# A fitted model's guesses for possibly hypothetical materials (not simulated directly)

Sr₂LaNbO₆ [P2₁/c]; ML-r2SCANh; static relative permittivity: 36.3
Fe₃BiAuS₅ [Cm]; ML-r2SCAN and r2SCAN+rVV10; static relative permittivity: 18.6
CdIn₂Te₂Se₂ [P1]; ML-r2SCAN and r2SCAN+rVV10; static relative permittivity: 10.9
europium(III) tungstate (Eu₂W₃O₁₂) [Ia3̄d]; ML-PBE0; static relative permittivity: 7.4
silver pyrosilicate (Ag₆Si₂O₇) [P2₁]; ML-r2SCAN and HSE06; static relative permittivity: 9.4
Na₅TlSn₃ [P2₁/c]; ML-r2SCAN; static relative permittivity: 25.5
MgCdTeSe [Cc]; ML-r2SCAN and r2SCAN+rVV10; static relative permittivity: 8.5
NiMn₄O₅ [I4/m]; ML-r2SCAN+U and HSE06; static relative permittivity: 16.9
Ca₂MnTaO₆ [P1̄]; ML-r2SCAN+U and HSE06; static relative permittivity: 26.0
KNd(SO4)2 [P-1]; ML-PBE0; static relative permittivity: 7.9
K₂Na₂CdP₂ [R3̄m]; ML-r2SCANh; static relative permittivity: 8.2
Zr₂Al₂V₂S₉ [P1]; ML-r2SCAN+U and HSE06; static relative permittivity: 12.2
Ac₄W₄SiO₂₀ [I4₁/a]; ML-r2SCAN, with HSE06's ε∞; static relative permittivity: 12.0
SrGa₄O₇ [C2/c]; ML-r2SCANh; static relative permittivity: 8.9
CoFeV₄O₁₂ [C2/c]; ML-r2SCAN+U and HSE06; static relative permittivity: 9.4
Al₄TaNb₃O₁₆ [I4̄2d]; ML-r2SCANh; static relative permittivity: 21.3
ScRhO₃ [Pbcn]; ML-r2SCAN; static relative permittivity: 17.6
Cr₄Te₃Pd₄WO₂₄ [P6₃mc]; ML-r2SCAN and HSE06; static relative permittivity: 12.1
K₃IrO₂(SN)₄ [P1̄]; ML-r2SCAN; static relative permittivity: 6.6
In₃AlSb₄ [P4̄3m]; ML-r2SCAN+rVV10; static relative permittivity: 15.1
Sc₁₂Cu₃AgO₂₄ [R3̄]; ML-r2SCANh; static relative permittivity: 23.9
SrCaCdP₂ [Cmc2₁]; ML-r2SCAN and r2SCAN+rVV10; static relative permittivity: 16.2
BaMg₅Bi₄ [P3̄m1]; ML-r2SCAN and r2SCAN+rVV10; static relative permittivity: 23.9
Ca2TiO4 [P1]; ML-r2SCAN; static relative permittivity: 21.3